Surrogate-model predictions

Calculations on W_{i} diffusion in cubic GaSb in F-43m (zinc-blende, q=+2) with ML-estimated r2SCAN yield a migration barrier of 1.2 eV. With ML-r2SCAN, we obtain for As_{i} diffusion in hexagonal SiC in P6_3mc (4H, q=+1) a migration barrier of 2.35 eV. Calculations on Fe_{i} diffusion in tetragonal SnO2 in P4_2/mnm (rutile, q=+2) with surrogate r2SCAN yield a migration barrier of 0.64 eV. With ML-r2SCAN, we obtain for Al-vacancy-assisted migration of Al-site Li in rhombohedral Al2O3 in R-3c (corundum, q=-5) a migration barrier of 2.12 eV. With estimated HSE06, we obtain for C_{i} diffusion in cubic Si in Fd-3m (diamond-cubic, q=+2) a migration barrier of 0.87 eV. With ML-HSE06, we obtain for Y-vacancy-assisted migration of Y-site K in cubic Y2O3 in Ia-3 (bixbyite, q=-5) a migration barrier of 2.47 eV. Calculations on I migration by the interstitial mechanism in ZrO2 in P21/c (monoclinic, charge +3) with surrogate r2SCAN yield a migration barrier of 2.42 eV. Calculations on As_{i} diffusion in tetragonal TiO2 in P4_2/mnm (rutile, q=-1) with surrogate r2SCAN yield a migration barrier of 0.96 eV. With ML-predicted HSE06, we obtain for Ge-vacancy-assisted migration of Ge-site Co in cubic Ge in Fd-3m (diamond-cubic, q=+1) a migration barrier of 1.15 eV.